Within ML-DFT-r2SCAN, GdCu4Pd2Pt2 (space group No. 146) is found to have a plasma frequency of 3.64 eV.
Within ML-r2SCAN+rVV10, Ibam SiS2 (100) grown on Pmmn Cu3Al (100) (remark: this method failed a lab check) is found to have a work of separation of 0.41 J/m².
Within ML-r2SCAN+rVV10, C5H2Cl4Sb2 (space group No. 46) is found to have a hole mass of 2.46 m_e.
Within ML-HSE06 with spin-orbit coupling where it matters, averaged at 300 K, over all directions, Be4Si8B4Ir2C15 (space group No. 12) is found to have a mean hole mass in HSE06 of 0.57 mₑ.
Mo3Ni on an amorphous HfO2 substrate was studied in ML-DFT-r2SCAN (remark: a learned potential made the glass; this method failed a lab check), where its effective work function equals 3.95 eV.
Within ML-r2SCAN+rVV10, a-(Lu2O3)0.639(HfO2)0.361 (remark: a learned potential made the glass) is found to have a formation energy of -3.72 eV/atom.
O on Br's site in RbCdBr3 (space group P63/mmc) was studied in ML-r2SCAN+rVV10 with HSE06 band edges (remark: further charges may be stable), where its transition level above valence band (0/-1) equals 1.83 eV.
Within ML-r2SCAN+rVV10, KLa2SbTe2 (space group No. 164) is found to have a shear modulus of 21.9 GPa.
Within ML-DFT-HSE06, MgSn2O5 (space group No. 63) is found to have a shear modulus of 65 GPa.
Ca68Ti16Zr16 amorphous alloy (at.%) was studied in ML-DFT-r2SCAN (remark: a learned potential made the glass), where its density equals 2.27 g/cm³.
Within ML-HSE06 + spin-orbit coupling, an Al0.5Ga0.5As0.5P0.5/Cd0.125Mg0.875Se heterostructure on a (001) GaAs substrate (remark: this method failed a lab check) is found to have an electron barrier from the first layer into the second of 0.00 eV.
Diffusion of interstitial lanthanum in La2UO6 (space group No. 14) (ion charge: 3, path: the easiest) was studied in ML-r2SCAN on a learned potential's paths, where its migration barrier equals 1.37 eV.